Estimates for ideal, clean interfaces

Pt2B(0001) (P6_3/mmc)/WSe2(0001) (P6_3/mmc) / ML-predicted r2SCAN+rVV10 (remark: this method failed a lab check: work of separation) / work of separation: 0.7 J/m²